# ML estimates for materials that may not exist (not simulated directly)

Formula & Symmetry & Case & Functional & Remark & Result \\
\hline
(100)-oriented NaCd$_2$AlTe$_4$ surface & I222 & - & ML-r²SCAN & - & VBM depth below vacuum 5.71 eV \\
AgNaHgSnSe$_4$ & I$\bar{4}$ & neutral missing selenium atom (VSe), Se-rich & ML-r²SCAN & - & ΔE$_f$ 1.49 eV \\
Pt$_3$Co$_4$Zn & R$\bar{3}$m & - & ML-r²SCAN & - & compression modulus 210 GPa \\
(001)-oriented Sr$_3$Al$_9$Zn$_7$AgAu surface & I4mm & - & ML-r²SCAN & - & surface energy σ 1.02 J m-2 \\
Sc$_4$RhInCu$_2$ & R$\bar{3}$m & - & ML-r²SCAN & - & estimated band-gap energy 0.00 eV \\
AuLa on amorphous Al2O3 with 7 O/nm² between them & - & - & ML-r²SCAN & a learned potential made the glass & unrelaxed interfacial separation energy per unit area 3.00 J m-2 \\
IrO$_2$(110) [P4$_2$/mnm]/Ba$_5$Nb$_4$O$_{15}$(0001) [P$\bar{3}$m1] interface & - & - & ML-r²SCAN+rVV10 with HSE06 band edges & this method failed a lab check & n-type Schottky barrier 1.85 eV \\
NaLiCa$_2$Al(PO$_4$)$_3$ & Iba2 & - & ML-r²SCAN & without LO-TO splitting & highest-frequency Γ mode without LO–TO splitting 1163 cm^-1 \\